Fe$_5$Ti$_{16}$ScO$_{41}$ (I4/m) | ML-r2SCAN+U | enthalpy of formation: -3.00 eV/atom
AlNi3SbRh3 (R3m) | ML-r2SCAN | enthalpy of formation: -0.35 eV/atom
BaCu2Ca3 (Cmcm) | ML-r2SCAN+rVV10 | enthalpy of formation: -0.01 eV/atom
Sr$_4$La$_{27}$O$_6$ (Cc) | ML-r2SCAN+rVV10 | enthalpy of formation: -0.97 eV/atom
Co$_4$GaYSe$_3$S$_3$ (P4$_2$/mmc) | ML-HSE06 | enthalpy of formation: -0.79 eV/atom
Rh$_2$NiW (P4/mmm) | ML-r2SCAN | enthalpy of formation: -0.13 eV/atom
AuZrHfN (Cmcm) | ML-r2SCAN | enthalpy of formation: -1.31 eV/atom
BaSrLa8Si6O26 (P3) | ML-r2SCAN | enthalpy of formation: -3.54 eV/atom